At the ML-r2SCAN+rVV10 level, MgCa₂AsN (space group Cmc2₁, orthorhombic) shows an electron band mass of 0.4 mₑ.
At the ML-r2SCAN with hybrid band edges level, the a-Sc₀.₉La₀.₁O₀.₉₁N₀.₃₉/Si₃Ge interface (remark: a learned potential made the glass; this method failed a lab check) shows a conduction-band offset ΔE_c (barrier for electrons) of 1.4 eV.
According to ML-HSE06, the (130) surface of ZnTa2N4 (space group Cmcm) (from the bulk band edges) has an ionization potential of 5.4 eV.
According to ML-r2SCAN, hafnium carbide in contact with gallium nitride (0001̄) has an interfacial energy of -0.4 J/m².
At the ML-r2SCAN+rVV10 level, WOsMoSe₆ (space group P3m1, trigonal) (remark: without LO-TO splitting) shows a maximum zone-center phonon frequency (no LO-TO splitting) of 346 cm⁻¹.
At the ML-r2SCAN level, Pt₆PdAl (space group Fm3̄m, cubic) shows a modulus of rigidity of 75 GPa.
At the ML-r2SCAN level, LuSr₂S₃ (space group P3̄m1, trigonal) shows an E_f of -2.3 eV/atom.
At the ML-r2SCAN level, GaRh₄ (space group I4/m, tetragonal) shows a plasma frequency ω_p of 3.7 eV.
At the ML-r2SCAN+rVV10 level, amorphous Ti70P26Ge4 oxide (remark: a learned potential made the glass) shows a gravimetric density of 3.4 g/cm3.
At the ML-HSE06 with spin–orbit coupling level, the Ge₀.₂₈₁₂₅Si₀.₇₁₈₇₅/indium phosphide heterojunction, (001) orientation, at the in-plane lattice constant of GaAs (remark: this method failed a lab check) shows a conduction band offset ΔE_c (positive if lower in Si₀.₇₁₈₇₅Ge₀.₂₈₁₂₅) of 0.2 eV.
At the ML-r2SCAN level, Ca3MgSi2O8 (space group Cc) shows a static ε_r of 13.
At the ML-r2SCAN+rVV10 level, a-TiO₂–B₂O₃–ZnO (81.6 mol% TiO₂, 11.7 mol% B₂O₃, 6.7 mol% ZnO) (remark: a learned potential made the glass) shows an elastic modulus of 107 GPa.
At the ML-r2SCAN level, a-Al₂O₃–Ta₂O₅–SiO₂ (55.6 mol% Al₂O₃, 15.4 mol% Ta₂O₅, 29.1 mol% SiO₂) (remark: a learned potential made the glass) shows an estimated bandgap with tail states of 3.9 eV.
According to ML-r2SCANh, MoLaO₄ (space group P2₁/c, monoclinic) has a static ε_r of 26.
At the ML-r2SCAN+U level, V2FeCo2BiO10 (space group P-1) (remark: without LO-TO splitting) shows a maximum zone-center phonon frequency (no LO-TO splitting) of 880 cm⁻¹.
According to ML-r2SCAN, a (231)-oriented Al₄Ni surface (space group I4/m, tetragonal) has an electron work function of 4.2 eV.
According to ML-r2SCAN+rVV10, ZrHg₃Te₂Cl₆ (space group P2₁/c, monoclinic) has an estimated band gap of 2.8 eV.
At the ML-r2SCAN level, a stack with a mixed oxide of gadolinium (75%) and niobium (25%) between amorphous SiO₂ and amorphous HfO₂ (remark: a learned potential made the glass; this method failed a lab check; the HfO2 is largely crystalline) shows a ΔV_th of -0.30 V.
At the ML-r2SCAN level, a (001)-oriented CoNi₂NaO₆ surface (space group C2/m, monoclinic) shows a surface formation energy of 0.7 J/m².
According to ML-r2SCAN with HSE06 band edges, a gold dopant on a zinc site in ZnBa₂O₃ (space group C2/c, monoclinic) (growth conditions giving the lowest defect formation energy) (remark: further charges may be stable) has a formation energy for E_F in the middle of the band gap of 1.2 eV.
At the ML-r2SCAN level, Zn₄Np₃S (space group I4/mcm, tetragonal) shows an estimated band gap of 0.0 eV.
According to ML-HSE06, on the structure from r2SCAN+rVV10, Ti₃La₂O₉ (space group P1̄, triclinic) has an electronic contribution to the relative permittivity at the HSE06 level of 4.7.
According to ML-r2SCAN+U, MnSrF₄ (space group I4/mcm, tetragonal) has an E_f of -3.6 eV/atom.
According to ML-r2SCAN+rVV10, BaRaSr2Sn2Se8 (space group C2/c) has an E_f of -1.5 eV/atom.